ML-DFT (r2SCAN) predicts that AgCrS4Zr [P-1] has an ε_inf of 9.6.